Machine-learning estimates, not calculations

formula & theory & remark & work of separation [J/m^2] \\
\hline
LaBi(100) (Fm3̄m) on Rb₂PtCl₆(100) (Fm3̄m) & ML-r2SCAN+rVV10 & this method failed a lab check: work of separation & 0.4 \\
MoSi₂(101) (I4/mmm) on SnO₂(100) (P4₂/mnm) & ML-r2SCAN+rVV10 & this method failed a lab check: work of separation & 2.1 \\
CdF₂(111)/Y(0001) interface & ML-r2SCAN+rVV10 & this method failed a lab check: a work of adhesion's change between two substrates & 3.2 \\
PdSi(011)/Ce(001) interface & ML-r2SCAN+rVV10 & this method has passed no lab check, and failed one on pairs that react & 3.1 \\
WO₂(111)/Re(0001) interface & ML-r2SCAN+rVV10 & this method has passed no lab check, and failed one on pairs that react & 2.8 \\
Ag(100) (Fm3̄m) on GdNbO₄(221̄) (C2/c) & ML-r2SCAN+rVV10 & this method failed a lab check: work of separation & 0.8 \\
LiTl(100) (Pm3̄m) on ZrO₂(111̄) (P2₁/c) & ML-r2SCAN+rVV10 & this method failed a lab check: work of separation & 1.2 \\
TaP(001) (I4₁md) on ZrGeO₄(001) (I4₁/a) & ML-r2SCAN+rVV10 & this method failed a lab check: work of separation & 3.3 \\
Ta₂C(0001) (P3̄m1) on SrMoO₄(101) (I4₁/a) & ML-r2SCAN+rVV10 & this method failed a lab check: work of separation & 1 \\
TaIrTe₄(001) (Pmn2₁) on Be(101̄1) (P6₃/mmc) & ML-r2SCAN+rVV10 & - & 0.4 \\
I4/mcm Hf2Si(001) on Pm-3n V3Ge(100) & ML-r2SCAN+rVV10 & - & 4.4 \\
Pnma PtSi(100) on Pnma MoGe2(001) & ML-r2SCAN+rVV10 & - & 3.2 \\
AlTi₄N₃(0001) (P6₃/mmc) on NiSb₂(010) (Pnnm) & ML-r2SCAN+rVV10 & - & 2.9 \\
Os(0001) (P6₃/mmc) on KDyS₂(101̄4) (R3̄m) & ML-r2SCAN+rVV10 & this method failed a lab check: work of separation & 1.4 \\
Fm-3m Li3Sb(111) on P42/mnm SnO2(100) & ML-r2SCAN+rVV10 & - & 1.3 \\
Pt(111) (Fm3̄m) on Rb₂PtS₂(001) (Immm) & ML-r2SCAN+rVV10 & this method failed a lab check: work of separation & 0.7 \\
P6/mmm YSi2(10-11) on Pnma LaFeO3(100) & ML-r2SCAN+rVV10 & this method failed a lab check: work of separation & 1.4 \\
Fd-3m HfW2(111) on P212121 GeF2(101) & ML-r2SCAN+rVV10 & this method failed a lab check: work of separation & 2.7 \\
LaAlO₃(112̄0)/Sn(100) interface & ML-r2SCAN+rVV10 & this method failed a lab check: a work of adhesion's change between two substrates & 0.7 \\
Mo-terminated MoB₂(0001)/Nb(110) interface & ML-r2SCAN+rVV10 & this method has passed no lab check, and failed one on pairs that react & 5.1 \\
I41/amd ZrSiO4(110) on I41/amd LuPO4(110) & ML-r2SCAN+rVV10 & - & 1.3 \\
NbSe₂(0001) (P6₃/mmc) on CaH₂(001) (Pnma) & ML-r2SCAN+rVV10 & this method failed a lab check: work of separation & 0.8 \\
MnS(100) (Fm3̄m) on Li₂PdO₂(001) (Immm) & ML-r2SCAN+rVV10 & - & 1 \\
P42/mnm Ti2N(111) on Im-3m Li(100) & ML-r2SCAN+rVV10 & - & 1.8 \\
FeAl₆(001) (Cmcm) on Al(100) (Fm3̄m) & ML-r2SCAN+rVV10 & - & 1.9 \\
TmTl(111) (Pm3̄m) on WN(0001) (P6̄m2) & ML-r2SCAN+rVV10 & - & 3.9 \\
Cmce CoGe2(111) on Fm-3m InTe(111) & ML-r2SCAN+rVV10 & - & 1.1 \\
MgBr₂(0001) (P3̄m1) on KErS₂(0001) (R3̄m) & ML-r2SCAN+rVV10 & - & 0.2 \\
Rh(111) (Fm3̄m) on YbIn(111) (Pm3̄m) & ML-r2SCAN+rVV10 & - & 3.3 \\
MnGa(001) (P4/mmm) on LiTl(110) (Pm3̄m) & ML-r2SCAN+rVV10 & - & 2.1 \\
Y₂C(0001) (R3̄m) on BaSiF₆(112̄0) (R3̄m) & ML-r2SCAN+rVV10 & this method failed a lab check: work of separation & 0.7 \\
MgMoO₄(110) (C2/m) on AgGaSe₂(110) (I4̄2d) & ML-r2SCAN+rVV10 & - & 0.4 \\